Zr5Zn4CoSn6Pd8 (space group Cm, No. 8) by ML-r2SCAN -> interband ε2 (1.5 eV) 24